Calculated results with some random noise added

zinc-blende InP, single H interstitial adjacent to substitutional S on the P site by approximate HSE06 => binding energy of the 0 complex 0.45 eV
α-Al2O3, Hf atom occupying an Al site paired with a Zr atom occupying an Al site by approximate HSE06 => binding energy (positive if they attract) (Hf_Al(+1) + Zr_Al(0) → Hf_Al–Zr_Al(+1)) 0.8 eV